Surrogate-model predictions

| Compound | Theory | Ideal work of separation [J/m^2] |
|---|---|---|
| Pm-3m LaPd3(110) on Pbcn Mo2C(101) | ML-estimated r2SCAN+rVV10 | 3.36 |
| Rh2O3(100)/Ar(100) interface | ML-estimated r2SCAN+rVV10 | 0.3 |